Machine-learning estimates, not calculations

| compound | symmetry | case | functional | complex binding energy for EF at the CBM (isolated defects minus complex) [eV] |
|---|---|---|---|---|
| 4H-SiC | P63mc | Cl on C's site next to N on C's site | ML-estimated DFT-HSE06 | 0.82 |